According to ML-DFT-r2SCAN, BCaN3Th [#2] has a strongest infrared line's intensity of 2058 km/mol.
According to ML-DFT-r2SCAN, As2CaO8Si [#12] has a strongest infrared line's intensity of 1762 km/mol.
According to ML-r²SCAN+U and HSE06, Mn6O11Sr [#2] has a strongest infrared line's intensity of 2444 km/mol.
According to ML-r²SCAN+rVV10 and r²SCAN, AgNaSSnSrTe3 [#8] has a strongest infrared line's intensity of 277 km/mol.
At the ML-r²SCAN+rVV10 and r²SCAN level, LiNaS4SnZn [#82] shows a strongest infrared line's intensity of 642 km/mol.
According to ML-r²SCAN+rVV10 and r²SCAN, Rb2PdS2 [Immm] has a strongest infrared line's intensity of 387 km/mol.
According to ML-DFT-r2SCAN, K3SbF8 [P63mc] has a strongest infrared line's intensity of 508 km/mol.
At the ML-DFT-r2SCAN level, As2LuO8Sc [#119] shows a strongest infrared line's intensity of 3117 km/mol.
At the ML-r²SCAN and HSE06 level, Ca2CuH2O12Se4 [#2] shows a strongest infrared line's intensity of 2939 km/mol.
According to ML-DFT-r2SCAN, As2O10Sn5 [#2] has a strongest infrared line's intensity of 1780 km/mol.
At the ML-r²SCAN+U+rVV10 and HSE06 level, FeH4O14P4Rb [#156] shows a strongest infrared line's intensity of 9208 km/mol.
At the ML-DFT-r2SCAN level, O4TaTl [#65] shows a strongest infrared line's intensity of 2535 km/mol.
At the ML-DFT-r2SCAN level, CoMnSiTi [#216] shows a strongest infrared line's intensity of 4259 km/mol.
At the ML-DFT-r2SCAN level, Ga3O6Y [#2] shows a strongest infrared line's intensity of 1029 km/mol.
At the ML-DFT-r2SCAN level, NaCoAs2O7 [C2] shows a strongest infrared line's intensity of 1694 km/mol.
According to ML-r²SCAN+U and HSE06, olivine-type lithium nickel phosphate has a strongest infrared line's intensity of 891 km/mol.
At the ML-DFT-r2SCAN level, YLaO3 [P63cm] shows a strongest infrared line's intensity of 1367 km/mol.
At the ML-DFT-r2SCAN level, Zr2CuAg3Sn2S8 [P-1] shows a strongest infrared line's intensity of 1359 km/mol.
According to ML-r²SCAN+U and HSE06, Ba3O7Pu2 [#12] has a strongest infrared line's intensity of 2180 km/mol.
At the ML-DFT-r2SCAN level, AcIn9B4O21 [Cmcm] shows a strongest infrared line's intensity of 4158 km/mol.
According to ML-r²SCAN and HSE06, Na3Gd(SiO3)3 [I4mm] has a strongest infrared line's intensity of 1925 km/mol.
At the ML-DFT-r2SCAN level, TmAl3(BO3)4 (thulium aluminum borate) [#155] shows a strongest infrared line's intensity of 5447 km/mol.
At the ML-DFT-r2SCAN level, BaPtO3 (barium platinate) [#63] shows a strongest infrared line's intensity of 1192 km/mol.
At the ML-DFT-r2SCAN level, Ba3Ca2O14Si4Sr [#8] shows a strongest infrared line's intensity of 1867 km/mol.